Estimates only: a machine-learned model predicted what each named method would give, and no value below is a calculation or measurement. Some random noise has been added.

The short answer is that the ML-estimated r2SCAN dopant segregation energy (positive if the dopant prefers the semiconductor interior to every interface site) for an extra H atom between lattice sites at the buried interface of Rh-covered Si(001) (remark: an idealized interface) is -1.18 eV.
According to ML-estimated r2SCAN+rVV10, the interfacial work of separation (both surfaces relaxed, impurity retained by the one that binds it more strongly) for the interface between Sb(0001) and TaN(10-11) (ε-TaN structure) containing 2.7 atoms/nm² of Si (remark: this method has passed no lab check, and failed one on pairs that react) equals 1.0 J/m2.
In the case of Au(001) bonded to HfO2(111) (baddeleyite structure) with an amount of S equivalent to 0.25 ML in between (remark: this method failed a lab check: a work of adhesion's change between two substrates), the work of separation (relaxed, with the impurity staying on whichever surface gives the lower energy) from ML-estimated r2SCAN+rVV10 is 0.5 J/m².
The value we adopt for the ML-estimated r2SCAN+rVV10 relaxed adhesion energy (work per area to split the interface, minimized over which surface keeps the impurity) of Ag(001) on MoB2(10-14) (rhombohedral MoB2 structure) with 10.0 atoms/nm² of Al trapped beneath the film (remark: this method has passed no lab check, and failed one on pairs that react) is about 2.69 J/m².
The ML-estimated r2SCAN value of the relaxed interfacial work of separation for the Pt(111)/Ga2O3(100) (β-gallia structure) stack with Cl impurities at 9.5e14 cm⁻² between the layers (remark: not checked against measurements) is about 0.1 J/m².
Turning to the Co_Sn substitutional defect and Cd on the Sn sublattice on neighbouring sites in rutile SnO2, the ML-estimated HSE06 pair binding energy (neutral charge states, negative if unbound) amounts to 0.6 eV.
This section concerns Mg substituting for Ge at the boundary between Ge(111) and a film of Ag (remark: an idealized interface), whose segregation energy (dopant energy at the best interface site minus that inside the semiconductor) in ML-estimated r2SCAN is -0.6 eV.
The ML-estimated HSE06 number for the binding energy of the nearest-neighbour pair of substitutional Be on the Ce site and Sc at an interstitial site in fluorite CeO2 (remark: all defects neutral) is about 6.32 eV.
The short answer is that the ML-estimated HSE06 pair dissociation energy (energy needed to split the neutral pair into isolated neutral defects) for the Sb-on-N substitution in the first coordination shell of the Zn interstitial in wurtzite AlN is 0.82 eV.
With exchange and correlation described by ML-estimated HSE06, the binding energy for zinc-blende GaP with a single Zn interstitial sitting right next to one Al atom in an interstitial position (remark: all defects neutral) is about 0.7 eV.
Note that the ML-estimated r2SCAN work of separation for the Zn(0001)/B-ended CuAl2-type W2B(001) interface after the addition of O at 3.2 atoms per nm² (remark: not checked against measurements) is 0.9 J/m².
For the neutral-state binding energy of a single Li interstitial as a nearest neighbour of Cu occupying one Sn site in rutile SnO2, ML-estimated HSE06 yields 2.29 eV.
In the case of the O interstitial at the junction of Pd2Ge and Si(111) (remark: an idealized interface), the bulk-to-interface transfer energy (dopant energy at the best interface site minus that in the semiconductor) from ML-estimated r2SCAN is -0.1 eV.
ML-estimated HSE06 pairing energy (isolated neutral defects minus neutral pair, positive if bound) for substitutional Te on the F site and S at an interstitial site in adjacent positions in the fluorite CaF2 lattice: about 2.3 eV.
For the interfacial segregation energy (energy at the preferred interface site, taking the semiconductor interior as zero) of N on a host lattice site at the plane of contact between NbGe2 and SiGe(110) (remark: an idealized interface), ML-estimated r2SCAN yields -2.45 eV.
With exchange and correlation described by ML-estimated r2SCAN, the relaxed adhesion energy (work per area to split the interface, minimized over which surface keeps the impurity) for the Zn(0001)/Al2O3(0001) (corundum structure) junction incorporating a sheet density of 7.7e14 F atoms per cm² (remark: not checked against measurements) is 1.35 J/m2.
This section concerns the Ag(111)/TaN(10-11) (ε-TaN structure) boundary decorated with 0.86 ML of Ti (remark: not checked against measurements), whose work of separation after relaxation in ML-estimated r2SCAN is about 2.65 J/m2.
